Surrogate-model predictions

{"compound": "4H-SiC", "system": "Be_Si-Na_i complex", "method": "surrogate HSE06", "remark": "shallow levels aren't counted", "depth of the 0/-1 level below the CBM [eV]": 2.59}
{"compound": "monoclinic HfO2", "space_group": "P21/c", "system": "first-neighbour pair formed by a single Re atom replacing Hf and one C atom in place of a host O atom", "method": "surrogate HSE06", "remark": "shallow levels aren't counted", "energy of the +1/0 transition below the conduction band bottom [eV]": 2.72}
{"compound": "MgO", "space_group": "Fm-3m", "system": "Ag_Mg-V_O complex", "method": "ML-predicted HSE06", "remark": "shallow levels aren't counted", "energy of the 0/-1 transition below the conduction band bottom [eV]": 2.69}
{"compound": "theta-Al2O3", "space_group": "C2/m", "system": "Be substituting for Al paired with Mg on the Al site", "method": "surrogate HSE06", "remark": "shallow levels aren't counted", "energy of the -1/-2 transition below the conduction band bottom [eV]": 4.83}
{"compound": "diamond", "system": "Ge-on-C substitution directly beside In substituting for C", "method": "ML-HSE06", "remark": "shallow levels aren't counted", "0/-1 transition level relative to the CBM (downward) [eV]": 2.19}